I4/mcm Nb5Si3(100) on Fm-3m NdTe(100) by ML-r2SCAN+rVV10 (remark: this method failed a lab check) -> work of interfacial separation 1.96 J/m²
InAs(100) contacted by ScSi by ML-r²SCAN -> specific interface energy γi -0.23 J/m²
C4H4N6O2 (P21/c), (101) surface, from the bulk band edges by ML-HSE06 -> VBM depth below vacuum 7.52 eV
LiCd4Ag7Ge4Te4Se12 (Pma2) by ML-r2SCAN+rVV10 -> electron effective mass 0.118 mₑ